# Machine-learning estimates (not first-principles results)

1. Sc2NiGa3 (P2/m): ML-r²SCAN predicted bandgap energy 0.00 eV